Output of a DFT surrogate for possibly hypothetical materials (not calculations)

formula & space group & theory & electron band mass [m_e] \\
\hline
Cs$_{3}$NpTl$_{2}$Pd$_{2}$F$_{17}$ & P1 & ML-DFT (r2SCAN) & 18.8 \\